Estimated by a model fitted to DFT

crystal; theory; interfacial work of separation [J/m²]
cubic GaN(110) on top of hexagonal BN(0001); ML-estimated r2SCAN+rVV10; 0.34
cubic VH₂(110) on top of hexagonal WC(101̄0); ML-estimated r2SCAN+rVV10; 4.32